Machine-learning estimates, not calculations

crystal; functional; remark; W_sep [J m-2]
CuGaSe2(110) covered by TiIr3(110); ML-estimated r2SCAN+rVV10; this method failed a lab check: work of separation; 2.7
Bi2SiO5(110) covered by CaTiO3(010); ML-estimated r2SCAN+rVV10; -; 1.2